1. Sr2Cu4GaGe3 (P-4m2, no. 115): ML-r²SCAN elastic tensor component C66 36.1 GPa
2. La6PtAg5 (Cmmm, no. 65): ML-r²SCAN elastic tensor component C66 12.9 GPa